Approximate values: calculated results with some random noise added.

Note that the approximate r2SCAN E(impurity at interface) − E(impurity in bulk Si) for H as an interstitial at the interface of Si0.5Ge0.5 on Si(001) (1.69×10¹⁴ per cm²) (remark: the alloy is an ordered stand-in) is about 0.09 eV.
Modelling a film of crystalline Zr3TiN4 on a-Al2O3, with 4.5 O/nm² at the interface (remark: a learned potential made the glass) with approximate r2SCAN, one finds that the work per unit area to separate the interface without relaxation is about 4.1 J/m2.
In approximate r2SCAN, the (0/-) defect level above the top of the valence band associated with the N–In complex (N_{i}–In_{Ga}) in wurtzite GaN (remark: In_Ga–N_i(-1) is lower with its parts further apart) is 1.75 eV.
The Eb (> 0 is attractive) for neutral pair from neutral constituents for the Ti–Sc complex (Ti_{Si}–Sc_{Si}) in 4H-SiC, according to approximate HSE06, is 0.28 eV.
For a system consisting of Li as an interstitial at the interface of Si0.75Ge0.25 on Si(001) (0.84×10¹⁴ per cm²) (remark: the alloy is an ordered stand-in), the approximate r2SCAN interfacial segregation energy relative to bulk Si0.75Ge0.25 is about 0.02 eV.
Here the Eb (> 0 is attractive) for O_{i}⁺ + O_{i}⁺ ⇌ (O_{i}-O_{i})²⁺ for interstitial O next to interstitial O in beta-Ga2O3 (C2/m) is given by approximate HSE06 as about 0.10 eV.
Applied to NaNbO3/AgTaO3 on LaAl0.5Sc0.5O3(001) (remark: this method failed a lab check: barrier for electrons), approximate dielectric-dependent hybrid + spin-orbit coupling gives the conduction-band edge of the second layer above that of the first layer as 0.55 eV.
The table lists the approximate r2SCAN lowest energy found at a separation of 4.68 Å relative to the nearest-neighbor pair (charge state +1) for the vacancy–Cl complex (V_{Se}–Cl_{Se}) in 2H-WSe2 as about 0.06 eV.
In this work, the conduction-band edge of the second layer above that of the first layer for the ZnSe/Hg0.5Zn0.5S0.875Te0.125 heterojunction on a (001) ZnSe substrate at the approximate HSE06 + spin-orbit coupling level is -1.05 eV.
As for MoSeTe on Mo0.75W0.25S2 (remark: this method failed a lab check: barrier for holes), the valence-band edge of the bottom layer above that of the top layer with approximate r²SCAN+rVV10 with HSE06 band edges comes out at about -1.0 eV.
The approximate PBE0 value of the (-/2-) defect level above the top of the valence band for the vacancy–vacancy complex (V_{N}–V_{B}) in h-BN (remark: the host may rearrange around v_B–v_N(-2)) is 4.33 eV.
When W migration by the interstitial mechanism in GeO2 (P42/mnm, rutile, charge +6) (remark: r2SCAN's barrier changed by -0.87 eV from the smaller supercell to the larger, so it may not be converged in the cell's size; In r2SCAN a form with the displaced host atom further from the guest, or the host further rearranged, lies up to 0.9 eV below the lowest compact form) is treated with approximate r2SCAN, the migration energy along [0 0 1] is 2.1 eV.
The approximate HSE06 functional places the ΔEm for 3D migration for As diffusing interstitially in CdTe (F-43m, zinc-blende, singly negative) at about 1.15 eV.
The approximate r²SCAN (VASP, relaxed, k points: 4, spin orbit: False) number for the electron barrier height shift of the Sb-for-Si substitution in layer 1 of a-Co0.50Si0.50/Si interface sample 2 (site 3, NN: 4 Co + 2 Si) is -0.20 eV.
Next is the Na–Al complex (Na_{i}–Al_{Si}) in alpha-quartz SiO2, where approximate PBE0 puts the Eb (> 0 is attractive) for Al_{Si}⁰ + Na_{i}⁺ ⇌ (Al_{Si}-Na_{i})⁺ at 0.38 eV.
Using approximate PBE0, we find that the (2+/+) defect level above the top of the valence band for the O–H complex (O_{i}–H_{i}) in monoclinic HfO2 is about 1.43 eV.
